Hf₂Ga/AlSb (001) by ML-r2SCAN with HSE06 band edges (remark: this method failed a lab check) => n-type Schottky barrier height 0.97 eV
LaSn3 on β-Ga2O3(100) by ML-r2SCAN with HSE06 band edges (remark: this method failed a lab check) => n-type Schottky barrier height 0.29 eV
BePd/AlAs (110) by ML-r2SCAN with HSE06 band edges (remark: this method failed a lab check) => n-type Schottky barrier height 0.87 eV
Zr₂Cu/3C-SiC (110) by ML-r2SCAN with HSE06 band edges (remark: this method failed a lab check) => n-type Schottky barrier height 0.45 eV
Zr₂Ni/CdS (0001) by ML-r2SCAN with HSE06 band edges (remark: this method failed a lab check) => n-type Schottky barrier height -0.34 eV
YPd₃/Ge (111) by ML-r2SCAN with HSE06 band edges (remark: this method failed a lab check) => n-type Schottky barrier height 0.61 eV
WN/4H-SiC (0001) by ML-r2SCAN with HSE06 band edges (remark: this method failed a lab check) => n-type Schottky barrier height 0.95 eV
Zr₅Ge₃/Ga₂AsSb (110) by ML-r2SCAN with HSE06 band edges (remark: this method failed a lab check) => n-type Schottky barrier height 0.06 eV